Estimates for ideal, clean interfaces

KI(100) (Fm3̄m)/KYS₂(0001) (R3̄m) by ML-estimated r2SCAN+rVV10 => ideal work of separation 0.33 J/m²
LuMg(100) (Pm3̄m)/BaB₂Se₆(001) (Cmce) by ML-estimated r2SCAN+rVV10 (remark: this method failed a lab check: work of separation) => ideal work of separation 4.12 J/m²
ScPtSb(110) (F4̄3m)/ZrO₂(110) (Fm3̄m) by ML-estimated r2SCAN+rVV10 => ideal work of separation 1.61 J/m²
TaIr₃(100) (Pm3̄m)/Ni₃N(0001) (P6₃22) by ML-estimated r2SCAN+rVV10 => ideal work of separation 5.52 J/m²
Au(100) (Fm3̄m)/TaRu(111) (P4/mmm) by ML-estimated r2SCAN+rVV10 => ideal work of separation 3.54 J/m²
Ni₃S₂(011̄2) (R32)/Ba₃P₄(010) (Fdd2) by ML-estimated r2SCAN+rVV10 (remark: this method failed a lab check: work of separation) => ideal work of separation 1.53 J/m²
Ta₃Al₂C(100) (P4₁32)/Mo₃Si(110) (Pm3̄n) by ML-estimated r2SCAN+rVV10 => ideal work of separation 5.05 J/m²
BiOCl(001)–Pb(111) interface by ML-estimated r2SCAN+rVV10 (remark: this method failed a lab check: a work of adhesion's change between two substrates) => ideal work of separation 0.33 J/m²
Li(110) (Im3̄m)/Pd₂Si(101̄0) (P6̄2m) by ML-estimated r2SCAN+rVV10 => ideal work of separation 2.38 J/m²
Ti₂InN(0001) (P6₃/mmc)/MgPd(110) (Pm3̄m) by ML-estimated r2SCAN+rVV10 => ideal work of separation 3.39 J/m²
Pd(111) (Fm3̄m)/PtSb(101̄1) (P6₃/mmc) by ML-estimated r2SCAN+rVV10 => ideal work of separation 2.8 J/m²
Fm-3m Au(110) on Pm-3m ZrIr3(100) by ML-estimated r2SCAN+rVV10 => ideal work of separation 3.83 J/m²